Rough figures, taken from calculations and perturbed at random

Formula & Space group & Case & Method & Remark & Result \\
\hline
HfO2 & Pca21 & Sc on Hf's site next to interstitial H & approximate HSE06 hybrid DFT & - & trap level E$_{t}$ − E$_{v}$ (+/0) 0.72 eV \\
wurtzite ZnO & P63mc & Cu on Zn's site next to S on O's site & approximate HSE06 hybrid DFT & Cu_Zn–S_O can rearrange into a lower defect; at or just beyond a band edge in HSE06 & acceptor ionization energy (0/-) 3.2 eV \\